All values below are estimates from a machine-learned model of what the named method would give, not calculations or measurements. Some random noise has been added.

If you need the pair binding energy for neutral defects (positive if bound) for the Zn–N complex (Zn$_\text{i}$–N$_\text{Si}$) in zinc blende Si$_{0.5}$Ge$_{0.5}$ (atomically ordered alloy), surrogate HSE06 gives about 2.8 eV.
The surrogate HSE06 number for the binding energy (positive if they attract) (between neutral defects) of In on Ge's site next to interstitial Fe in diamond-cubic Ge (Fd-3m) is about 1.1 eV.
Result for the complex formed when the zinc interstitial joins a vacancy decorated with one B on adjacent substitutional sites in diamond cubic Si (Fd-3m) (remark: all defects neutral), surrogate HSE06 level, interstitial-to-cluster binding energy: 5.0 eV.
The predicted Eb for neutral defects (> 0 is attractive) for interstitial F next to interstitial F in zinc-blende SiGe (F-43m, an ordered alloy), using surrogate HSE06, is 0.9 eV.
Property: binding energy E_b for neutral pair from neutral constituents (isolated defects minus complex); system: substitutional zirconium complexed with substitutional copper in diamond-cubic Ge; surrogate HSE06 value: about 1.53 eV.
We report the surrogate HSE06 pair binding energy (energy cost of separating the pair) for neutral pair from neutral constituents for a nearest-neighbor O_Ge–Cl_i pair in Ge as 2.37 eV.
Within the surrogate HSE06 approximation, the interstitial binding energy (relative to the existing neutral cluster and a distant neutral interstitial, positive if bound) for the complex formed when an interstitial sulfur atom joins a vacancy decorated with one Mg on adjacent substitutional sites in diamond-cubic Ge (Fd-3m) takes the value 3.4 eV.
Here the pair binding energy (positive means attraction) for neutral defects for a defect pair of a substitutional molybdenum dopant and a substitutional lanthanum dopant in germanium is given by surrogate HSE06 as 2.21 eV.
